Estimates, from a fitted model

For each compound: ML-estimated band gap [electron volts]; ML-estimated thermal conductivity κ [W m⁻¹ K⁻¹]
K2InAgI6 = 1.97, 0.33
ordered Mg0.5Hg0.5S = 2.49, 1.6
cadmium bismuth selenide CdBi2Se4 = 0.63, 0.78
zinc calcium oxide Zn0.7Ca0.3O = 3.79, 5.8
magnesium manganese oxide Mg0.99Mn0.01O = 6.52, 34
Mg2Ge0.75Sn0.25 = 0.52, 3.8
Ca0.2Zn0.8Ga6Pb5S15 = 2.40, 0.9
ScBr3 (scandium(III) bromide) = 3.95, 1.7
Cu5Sn0.8Ge1.2S7 (C2, monoclinic) = 1.30, 2.4
P-1 Sr3Al3Sb5 = 0.87, 2.0
Al3Na3Se8Si = 3.27, 0.9
molybdenum tungsten sulfide Mo0.12W0.88S2 = 2.09, 90
rubidium indium oxide Rb3InO3 = 3.09, 1.3
gadolinium manganese iron oxide GdMn0.5Fe0.5O3 = 1.25, 2.7
K3.95Nb0.05ZnP2 = 1.60, 1.5
CeErMg15Se6Te12 = 2.09, 1.3
Mn3O33P6Pb6Yb2 = 2.18, 1.9
Ba2BiP2S7 = 2.55, 0.74
Al0.995Si0.005O = 3.66, 17
potassium neodymium lanthanum sulfide KNd0.2La0.8S2 = 3.60, 2.1
Tb3NiAl0.25Ga0.75S7 = 1.75, 1.3
gallium aluminum palladium oxide Ga0.75Al0.25Pd4O8 (F-43m, cubic) = 0.81, 6.7
cesium chromium sulfide CsCrS2 = 1.65, 1.6
barium europium gold oxide BaEu4Au2O8 = 2.30, 2.5